Rough figures, taken from calculations and perturbed at random.

The ΔE$_{seg}$ (deepest site) that approximate r2SCAN assigns to La solute in Ta at 650 K is about -1.47 eV.
Based on approximate HSE06, the barrier to migration along the (0 0 1) plane for the Se–vacancy pair moving on the S sublattice in bulk 2H-tungsten disulfide (q=0) (remark: At the highest saddle the closed shell isn't the lowest electronic state; If the spin changes on the way, to 2 unpaired electrons, the barrier in r2SCAN could be as low as 3.18 eV; If the spin changes on the way, to 2 unpaired electrons, the barrier in HSE06 could be as low as 3.23 eV) is estimated at 3.8 eV.
Approximate r2SCAN puts the energy change on moving the impurity from bulk germanium to the interface for interstitial H at the Ge/Si(111) interface (2D concentration of 1.95×10¹⁴ atoms per cm²) at about -0.09 eV.
Turning to B on N's site next to Be on B's site in h-BN (P63/mmc), the approximate r2SCAN E$_{bind}$ ($\mathrm{B_{N}}^{0}$ + $\mathrm{Be_{B}}^{-}$ ⇌ ($\mathrm{B_{N}}$-$\mathrm{Be_{B}}$)$^{-}$, positive = bound) amounts to about 0.01 eV.
Here the E$_{form}$(vacancy) for the Co–vacancy pair moving on the Ti sublattice in hcp titanium (remark: The search reached its limit of time before it had tried every likely hop, so a lower path is likelier than usual) is given by approximate r2SCAN as about 2.3 eV.
The approximate HSE06 value of the E$_{bind}$ (neutral pair from neutral constituents, positive = bound) for C on Si's site next to Ga on Si's site in α-quartz SiO2 (P3221) is 1.24 eV.
